Q: What does ML-r²SCAN with HSE06 band edges give for Cl(O) in SrCaO2 in I41/amd, No. 141 (remark: further charges may be stable)?
A: The transition level above valence band (+1/0) is 5.0 eV.

Task: estimate the ML-r²SCAN+rVV10 result for Sr(111) bonded to MoO2(010) (remark: this method failed a lab check).
Answer: work of separation 2.3 J/m²

Q: What does ML-r²SCAN+rVV10 give for the SbOCl bilayer (remark: this method failed a lab check)?
A: The work of separation is 0.33 J/m².

Task: estimate the ML-r²SCAN+rVV10 result for a-Ga0.28Sb0.18Te0.54 (remark: a learned potential made the glass).
Answer: Young's modulus 28 GPa

Task: estimate the ML-r²SCAN result for PtZr7O16 in P1, No. 1.
Answer: predicted band gap 2.6 eV

Q: What does ML-RPBE give for the Ca8Mg2NiPt(310) surface in P422, No. 89?
A: The adsorption energy of H by RPBE is -0.6 eV.

Q: What does ML-r²SCAN, from the Fermi surface give for Sc4C2SbHF in P63mc, No. 186?
A: The mean plasma frequency is 3.4 eV.

Q: What does ML-r²SCAN give for HfRhIrCo in I-4m2, No. 119?
A: The formation energy is -0.6 eV/atom.

Task: estimate the ML-r²SCAN result for Pt2Rh3Sn in P-3m1.
Answer: shear modulus 76 GPa

Q: What does ML-HSE give for Be5GeB2C in I-4m2, No. 119?
A: The predicted band gap is 0.3 eV.

Task: estimate the ML-r²SCAN result for CaRh4Si3 in P4/mmm, No. 123.
Answer: plasma frequency 4.5 eV

Task: estimate the ML-GGA-PBEsol result for Zr2Rh3Sn5 in Cmc21.
Answer: phonon-limited resistivity at 300 K 65 μΩ cm

Task: estimate the ML-r²SCAN+rVV10 with HSE06 band edges result for Mo3Te4(10-11) on a BaNiO3(11-20) substrate (remark: this method failed a lab check).
Answer: electron barrier 0.7 eV

Q: What does ML-r²SCAN give for the Ta2MoSn(103) surface in P4/nmm, No. 129?
A: The work function is 4.3 eV.

Q: What does ML-r²SCAN give for Ni3Cu in contact with amorphous ZrO2 (remark: a learned potential made the glass; this method failed a lab check)?
A: The effective work function is 4.3 eV.

Q: What does ML-r²SCAN with HSE06 band edges give for Li vacancy in NaLiZnS2 in P3m1 (in the growth that favours it most) (remark: further charges may be stable)?
A: The formation energy with Fermi level in mid gap is 0.2 eV.

Q: What does ML-RPBE give for the Co2Pt5Hg2Zr4Se2(12-32) surface in R-3m, No. 166?
A: The adsorption energy of O by RPBE is -0.8 eV.

Q: What does ML-r²SCAN give for Sr8Mg4Pd9C27 in R-3m?
A: The bulk modulus is 104 GPa.

Q: What does ML-HSE give for NaAgPbF6 in P42nm, No. 102?
A: The predicted band gap is 1.8 eV.

Q: What does ML-r²SCAN give for the (101) surface of Sc5InGa6 in Immm?
A: The surface energy is 1.2 J/m2.

Task: estimate the ML-r²SCAN result for Al3CdSnF17 in R-3, No. 148.
Answer: mean electron effective mass 5 m_e

Task: estimate the ML-r²SCAN result for Hf0.87Ca0.13 metallic glass (remark: a learned potential made the glass).
Answer: density 11.5 g/cm³

Task: estimate the ML-r²SCAN with HSE06's shift result for amorphous lutetium zirconium lanthanum oxynitride (Zr/(Lu+Zr+La) = 0.37, La/(Lu+Zr+La) = 0.2, N/(N+O) = 0.18) (remark: a learned potential made the glass; this method failed a lab check).
Answer: predicted Tauc gap 3.7 eV

Q: What does ML-r²SCAN give for amorphous Si78La20In2 oxide (remark: a learned potential made the glass)?
A: The static dielectric constant is 7.3.